Rough figures, taken from calculations and perturbed at random

- 4H-SiC (P63mc), B on C's site next to interstitial F: approximate HSE06 ε(+2/+1) − Ev 0.07 eV
- m-HfO2, (Sc_Hf–Zr_Hf) defect complex: approximate HSE06 binding energy for Sc_Hf⁻¹ + Zr_Hf⁰ -> (Sc_Hf–Zr_Hf)⁻¹ (energy released on pairing) -0.07 eV
- wurtzite AlN (P6_3mc, No. 186), (Ge_Al–Zr_Al) defect complex: approximate HSE06 binding energy for Ge_Al⁺¹ + Zr_Al⁺¹ -> (Ge_Al–Zr_Al)⁺² (energy released on pairing) -0.62 eV
- zinc-blende InP, Al_i migration, q=+3: approximate r²SCAN 3D migration barrier 1.19 eV
- zinc-blende ZnSe (F-43m), N on Se's site next to N on Se's site: approximate HSE06 (remark: the host may rearrange around N_Se–N_Se(+2)) ε(+3/+2) − Ev 0.83 eV
- rhombohedral perovskite AlLaO3, (Hf_Al–N_O) defect complex: approximate HSE06 (remark: Hf_Al–N_O(+5) is lower with its parts further apart; Hf_Al–N_O(+5) may not be converged) binding energy for Hf_Al⁺¹ + N_O⁺⁴ -> (Hf_Al–N_O)⁺⁵ (energy released on pairing) -0.88 eV
- alpha-quartz SiO2 (P3221), Al on Si's site next to Zr on Si's site: approximate HSE06 ε(0/-1) − Ev 1.45 eV
- α-Al2O3 (R-3c), Ti on Al's site next to Zr on Al's site: approximate HSE06 binding energy for Ti_Al⁻¹ + Zr_Al⁰ -> (Ti_Al–Zr_Al)⁻¹ (energy released on pairing) 1.31 eV
- wurtzite GaN (P63mc), Mn on Ga's site next to S on N's site: approximate HSE06 binding energy for Mn_Ga⁺¹ + S_N⁺¹ -> (Mn_Ga–S_N)⁺² (energy released on pairing) -0.28 eV
- garnet Al5O12Y3, Sn_i migration, q=+2: approximate r²SCAN 3D migration barrier 0.88 eV
- rutile O2Ti, In_i migration, q=+3: approximate r²SCAN (remark: In r2SCAN a form with the displaced host atom further from the guest, or the host further rearranged, lies up to 0.5 eV below the lowest compact form) 3D migration barrier 0.88 eV
- zinc-blende AsB, Br_i migration, q=-1: approximate r²SCAN 3D migration barrier 1.2 eV
- monoclinic O2Zr (P2_1/c, No. 14), (C_O–F_i) defect complex: approximate HSE06 (remark: C_O–F_i(+3) can rearrange into a lower defect; C_O–F_i can rearrange into a lower defect; the host may rearrange around C_O(+4); F_i can rearrange into a lower defect) binding energy for C_O⁺⁴ + F_i⁻¹ -> (C_O–F_i)⁺³ (energy released on pairing) 2.2 eV
- diamond-cubic Si, Zn_i migration, q=+2: approximate HSE06 3D migration barrier 0.28 eV
- beta-Ga2O3, (In_Ga–In_Ga) defect complex: approximate HSE06 binding energy for Fermi level at the host's own trapped hole's level (energy released on pairing) 0.02 eV
- zircon-type HfO4Si, Co_i migration, q=+1, unpaired electrons: 2: approximate HSE06 (remark: By the program's test, r2SCAN's top is a crossing of two electronic states, and not a smooth saddle) migration energy along [0 0 1] 0.61 eV
- A-La2O3, (V_La–H_i) defect complex: approximate HSE06 binding energy for V_La⁻³ + H_i⁺¹ -> (V_La–H_i)⁻² (energy released on pairing) 1.71 eV
- zinc-blende Si0.5Ge0.5, (V_Si–O_i) defect complex, ordered alloy structure: approximate HSE06 (remark: v_Si–O_i(0) can rearrange into a lower defect; v_Si–O_i(-1) can rearrange into a lower defect) ε(0/-1) − Ev 0.6 eV
- zinc-blende AlAs (F-43m, No. 216), (Si_Al–Si_Al) defect complex: approximate HSE06 binding energy for Si_Al⁺¹ + Si_Al⁺¹ + 2 e⁻ -> (Si_Al–Si_Al)⁰ (energy released on pairing) 0.7 eV
- cubic O3Y2, (Ca_Y–V_Y) defect complex: approximate HSE06 (remark: Ca_Y–v_Y(+2) can rearrange into a lower defect; the host may rearrange around Ca_Y–v_Y(+2); the host may rearrange around Ca_Y–v_Y(+1)) ε(+2/+1) − Ev 0.38 eV
- zinc-blende AsGa, (C_As–Ga_As) defect complex: approximate HSE06 ε(-2/-3) − Ev 1.14 eV
- 2H-Se2W (P6_3/mmc, No. 194), (O_Se–V_W) defect complex: approximate HSE06 ε(-2/-3) − Ev 1.07 eV
- ordered Hf0.5Zr0.5O2 (Pc, No. 7), (F_O–Si_Hf) defect complex, ordered alloy structure: approximate HSE06 (remark: some electrons of F_O–Si_Hf(-3) may be the host's own; some electrons of F_O–Si_Hf(-5) may be the host's own; F_O–Si_Hf(-5) may not be converged) ε(-3/-5) − Ev 5.08 eV
- GaInO4Zn (P2/m, No. 10), (V_In–H_i) defect complex, ordered alloy structure: approximate HSE06 (remark: v_In–H_i(+2) can rearrange into a lower defect; the host may rearrange around v_In–H_i(+2); the host may rearrange around v_In(0)) binding energy for V_In⁰ + H_i⁺¹ + h⁺ -> (V_In–H_i)⁺² (energy released on pairing) 1.67 eV
- ZnO (P63mc), Sn migration by the interstitial mechanism, wurtzite, charge +4: approximate HSE06 (remark: r2SCAN's barrier changed by +0.32 eV from the smaller supercell to the larger, so it may not be converged in the cell's size; In r2SCAN another form that isn't compact lies up to 0.3 eV below the one that the barrier counts from) migration barrier within the (0 0 1) plane 1.83 eV
- BN (F-43m, No. 216), (Mg_B–H_i) defect complex: approximate HSE06 ε(0/-2) − Ev 4.87 eV
- rock-salt MgO, (Al_Mg–Al_Mg) defect complex: approximate HSE06 (remark: at or just beyond a band edge in HSE06) ε(+2/0) − Ev 7.91 eV
- alpha-quartz GeO2 (P3121), Si on Ge's site next to Y on Ge's site: approximate HSE06 (remark: Si_Ge–Y_Ge can rearrange into a lower defect; the host may rearrange around Si_Ge–Y_Ge(+1)) Ec − ε(+1/0) 4.86 eV
- ordered zinc-blende In0.5Ga0.5As, Au_i migration, q=+1: approximate r²SCAN migration barrier within the (0 0 1) plane 0.41 eV